# Surrogate-model predictions for possibly hypothetical materials

Formula & Space group & Theory & Result \\
\hline
MgBrF & P21/m & ML-r²SCAN+rVV10 & energy offset of the second conduction band from the first 1.52 eV \\
CsCuThSeS2 & Cmcm & ML-r²SCAN & cohesive energy Ec 4.84 eV atom⁻¹ \\
MgSc3Sn9Ir4Au6 & P-31m, no. 162 & ML-r²SCAN & ε″(633 nm) 22.0 \\
VNiRhPt & Pmmm, no. 47 & ML-r²SCAN & Curie-Weiss temperature θCW 140 K \\
FePdMg & P4/nmm & ML-r²SCAN & magnon bandwidth W 366 meV \\
Dy3Nb6Tl4S14 & P3m1, no. 156 & ML-r²SCAN & energy width ΔE of the hyperbolic window 0.182 eV \\
Pt5Mg5B2 & F-43m, no. 216 & ML-r²SCAN & L* (CIELAB colour) 79.4 \\
BaAgIn3 & Cmcm & ML-r²SCAN & minimum plasma energy ħω_p 4.12 eV \\
Rh3Ga & Pmma, no. 51 & ML-r²SCAN & cohesive energy per atom with spin-orbit coupling (SOC) 4.97 eV atom⁻¹ \\
Ga2PaCl6 & P2_1/c, no. 14 & ML-r²SCAN+rVV10 & highest phonon frequency ω_max 300 cm-1 \\
TiNb8PtSe16 & P6_3/mmc, no. 194 & ML-r²SCAN+rVV10 & estimated SOC-corrected band gap 0.00 eV \\
Ca6TlSb7S3O21 & P-31c, no. 163 & ML-r²SCAN+rVV10 & C44 13.6 GPa \\